Estimates, from a fitted model

compound | ML-estimated static dielectric constant ε_s
Sr4Tb2Nd2Nb2O15 = 25
Nd3Gd7Mo4O23 = 19
Sc2CuO4 = 15
Be0.07Mg0.93O = 10
Ba4AlSbO8 = 17
EuTiNbO6 = 34
Sm4Zr(SeO)4 = 24
Ca3TmRhO6 = 13
MnCa2Si2O7 = 10
Nd2MnNiO6 = 18
Ba2NbInLa0.0342Pr0.0018O6.05 = 30
Ba2Ca3Ta4O15 = 36
Li3Fe2Br7 = 7.3
Co1.82Bi0.18O3 = 20
Sr17Ca3Ta2O25 = 14
CsGe2BiO6 = 11